Estimated by a model fitted to DFT

compound & symmetry & case & theory & remark & result \\
\hline
theta-aluminium oxide & C2/m & Be incorporated on the Al sublattice neighboring Re incorporated on the Al sublattice & ML-estimated hybrid DFT (HSE06) & shallow levels aren't counted & transition level ε(−1/−2) measured from the VBM 6.03 eV \\
3C-silicon carbide & F-43m & S incorporated on the C sublattice neighboring Sn incorporated on the C sublattice & ML-estimated hybrid DFT (HSE06) & - & E_bind (EF at the CBM, > 0 is attractive) -0.11 eV \\
silicon (Si) & - & lattice vacancy neighboring the Cr interstitial & surrogate hybrid DFT (HSE06) & - & E_bind (v_Si′ + Cr_i^{•} -> (v_Si–Cr_i)^{×}, > 0 is attractive) 2.44 eV \\
HfZrO4 & Pc & Ga on Zr's site next to Ti on Hf's site, an ordered alloy & estimated hybrid DFT (HSE06) & shallow levels aren't counted & transition level ε(0/−1) measured from the VBM 0.89 eV \\
cuprite dicopper oxide & - & Si incorporated on the O sublattice neighboring Te incorporated on the O sublattice & ML-estimated hybrid DFT (HSE06) & - & E_bind (EF at the VBM, > 0 is attractive) 0.91 eV \\
germanium (Ge) & - & C interstitial neighboring the Li interstitial & surrogate hybrid DFT (HSE06) & shallow levels aren't counted & transition level ε(+1/0) measured down from the CBM 0.38 eV \\
ferroelectric orthorhombic hafnium dioxide & - & Hf vacancy defect neighboring the N interstitial & estimated hybrid DFT (HSE06) & shallow levels aren't counted & transition level ε(−2/−3) measured from the VBM 3.23 eV \\
cubic scandium(III) oxide & Ia-3 & La incorporated on the Sc sublattice neighboring W incorporated on the Sc sublattice & estimated hybrid DFT (HSE06) & shallow levels aren't counted & transition level ε(+3/+2) measured from the VBM 2.34 eV \\
zinc(II) selenide (ZnSe) & - & Ge incorporated on the Zn sublattice neighboring the Be interstitial & ML-estimated hybrid DFT (HSE06) & - & E_bind (Ge_Zn^{••} + Be_i^{••} -> (Ge_Zn–Be_i)^{••••}, > 0 is attractive) -1.55 eV \\
beta-gallia & - & Sc incorporated on the Ga sublattice neighboring an O vacancy defect & surrogate hybrid DFT (HSE06) & - & E_bind (neutral pair from neutral constituents, > 0 is attractive) -0.17 eV \\
α-quartz silicon dioxide & P3221 & O vacancy defect neighboring the C interstitial & estimated hybrid DFT (HSE06) & - & E_bind (v_O^{×} + C_i^{×} -> (v_O–C_i)^{×}, > 0 is attractive) 2.25 eV \\
molybdenite (molybdenum(IV) sulfide) & P63/mmc & Si incorporated on the Mo sublattice neighboring Si incorporated on the Mo sublattice & surrogate hybrid DFT (HSE06) & shallow levels aren't counted & transition level ε(−1/−2) measured from the VBM 0.56 eV \\